Surrogate-model predictions

surrogate HSE06 predicts that interstitial N next to interstitial Ni in monoclinic HfO2 (space group P21/c) has a binding energy E_b (isolated defects minus complex) for N(i)^{3-} + Ni(i)^{0} → (N(i)–Ni(i))^{3-} of 0.75 eV.